crystal; symmetry; case; functional; remark; result
amorphous titanium silicon aluminum oxide (Si/(Ti+Si+Al) = 0.3, Al/(Ti+Si+Al) = 0.17); -; -; ML-r²SCAN+rVV10; a learned potential made the glass; ρ 3.2 g cm⁻³
orthorhombic GeSeS; I212121; -; ML-r²SCAN; -; E_f -0.4 eV/atom
orthorhombic Sr2LaGaO5; Fmmm; -; ML-r²SCAN; -; electron band mass 0.6 mₑ
amorphous Si65Co20La15 oxynitride with 59% N; -; -; ML-r²SCAN+rVV10; a learned potential made the glass; E 138 GPa
orthorhombic HfZnAl; Cmcm; -; ML-r²SCAN; -; compression modulus 123 GPa
ZrSi3 on top of amorphous SiO2; -; -; ML-r²SCAN; a learned potential made the glass; unrelaxed interfacial separation energy per unit area 0.6 J m-2
In0.5Ga0.5As0.9375Sb0.0625/AlAs0.375P0.625 heterostructure, pseudomorphic on In0.125Ga0.875As(001); -; -; ML-HSE06+SOC; this method failed a lab check; band offset VBM(first layer) − VBM(second layer) 0.9 eV
tetragonal Mg9In2Sn(001) slab; P4/mmm; -; ML-r²SCAN; -; r2SCAN-calculated sulfur adsorption energy ΔE_S -2.1 eV
amorphous Hf21In19Sb8Sn52; -; -; ML-r²SCAN with HSE06's shift; "a learned potential made the glass; this method failed a lab check"; estimated Tauc band gap 1.3 eV
orthorhombic Dy4MgAl3Se16; Pmm2; -; ML-r²SCAN; -; resistivity ρ at 300 K 45 μΩ·cm
amorphous Si47Al45Ti8 oxynitride with 28% N; -; -; ML-r²SCAN; a learned potential made the glass; formation energy per atom -2.4 eV/atom
Mn2AlFe35Co2; P-3; -; ML-r²SCAN; -; ħω_p 4.1 eV
tetragonal Mg11(CN2)2N6; P42/mnm; -; ML-r²SCAN; -; optical dielectric constant 4.3
AgInSeS; Cc; -; ML-r²SCAN; -; compression modulus 54 GPa
Fm-3m NaCl(100) on I4/mmm Ba2ZrO4(001); -; -; ML-r²SCAN+rVV10 with HSE06 band edges; -; band offset VBM(film) − VBM(substrate) -1.5 eV
La2InC; Cmcm; neutral C vacancy, C-rich; ML-r²SCAN; -; E_f 0.4 eV
rhombohedral CaZr2(0001) slab; R-3m; -; ML-r²SCAN+rVV10; -; surface energy per unit area 0.8 J m-2
Pb(001) on top of In2O3(0001) (corundum type); -; -; ML-r²SCAN+rVV10; this method failed a lab check; work of separation 1.0 J m-2
amorphous SiLaAlON (18.8 at.% Si, 17.6 at.% La, 1.9 at.% Al, 51.2 at.% O and 10.5 at.% N); -; -; an ML model of a learned potential; -; ρ 4.6 g cm⁻³
amorphous Mo–Nb–Zr–B (43 at.% Mo, 8 at.% Nb, 5 at.% Zr and 44 at.% B); -; -; ML-r²SCAN; a learned potential made the glass; ρ 8.0 g cm⁻³
C7HClKNO4; P21/c; -; ML-HSE06; -; estimated band-gap energy 2.8 eV
Ru; P63/mmc; dilute Te solute; ML-r²SCAN; -; dissolution energy from the elemental solute 1.9 eV
tetragonal lithium metathioborate; I-42d; lithium hopping between interstitial positions, ion charge: 1, path: the easiest; ML-r²SCAN on a learned potential's paths; -; migration barrier 0.2 eV
RuPb on amorphous ZrO2; -; -; ML-r²SCAN; a learned potential made the glass; unrelaxed interfacial separation energy per unit area 0.2 J m-2